Every entry in this file is a machine-learned estimate of what the listed functional would return, not a calculated or measured result. Some random noise has been added.

[estimated r2SCAN] The interface segregation energy (lowest-energy interface site minus semiconductor bulk site) for the Sc interstitial located at the Si(001)/amorphous Al2O3 boundary (remark: an idealized interface; a learned potential made the glass) is about -3.23 eV.
We report the estimated r2SCAN bulk-to-interface segregation energy for the Fe_i defect at the interface of SiGe(110) with an overlayer of RuO2 (remark: an idealized interface) as -2.14 eV.
The estimated r2SCAN result for the segregation energy of a substitutional Zn atom at the buried interface of PdGe (MnP type)-covered Si(111) (remark: an idealized interface) is -2.04 eV.
We consider TaC (rock salt) on Si(001) with the Cr_i defect at the interface (remark: an idealized interface), for which the estimated r2SCAN segregation energy (best interface site versus semiconductor bulk, negative values favour pile-up) is about -2.23 eV.
For an interstitial Sc atom at the buried interface of Zr5Ge3-covered Si(111) (remark: an idealized interface), the segregation energy (energy change on moving the dopant from inside the semiconductor to its most stable interface site) expected from estimated r2SCAN is about -2.22 eV.
For the TiB2 (AlB2 type)/Si(111) interface with interstitial Ta (remark: an idealized interface), we find the estimated r2SCAN interface segregation energy to be -2.0 eV.
The interfacial segregation energy for an interface between Ti3Cu4 and Si(110) containing the Cl_i defect (remark: an idealized interface), according to estimated r2SCAN, is about -4.5 eV.
Using estimated r2SCAN, we find that the segregation energy per dopant atom for interstitial C at the interface of Si(110) with an overlayer of V (remark: an idealized interface) is -1.76 eV.
Within estimated r2SCAN, the interfacial segregation energy (energy at the preferred interface site, taking the semiconductor interior as zero) for the F interstitial at the boundary between Si(001) and a film of Ni2Ga3 (relaxed from COD 7221118) (remark: an idealized interface) comes to -1.3 eV.
For the dopant segregation energy (positive if the dopant prefers the semiconductor interior to every interface site) for an interface between Mg and Ge(001) containing an extra C atom between lattice sites (remark: an idealized interface), the estimated r2SCAN value is about -2.52 eV.
Modelling As occupying one Si site at the interface between Ti3Cu4 (relaxed from COD 1525233) and Si(001) (remark: an idealized interface) with estimated r2SCAN, one finds that the dopant segregation energy is about -0.99 eV.
[estimated r2SCAN] The solute segregation energy (energy with the dopant at its preferred interface site less that with it in the semiconductor) for a substitutional P atom where Y2Au (relaxed from COD 2018284) meets SiGe(001) (remark: an idealized interface) is about -1.7 eV.
Our estimated r2SCAN estimate of the interface segregation energy for Hf2Ga on SiGe(001) with an extra Nb atom between lattice sites at the interface (remark: an idealized interface) is about -2.9 eV.
When the C_i defect located at the Ge(001)/ErSi boundary (remark: an idealized interface) is treated with estimated r2SCAN, the segregation energy (final minus initial energy as the dopant leaves the semiconductor interior for the best interface site) is -2.8 eV.
Note that the estimated r2SCAN bulk-to-interface segregation energy for a substitutional Mg atom where Hf5Ge3 meets Si(110) (remark: an idealized interface) is -3.21 eV.
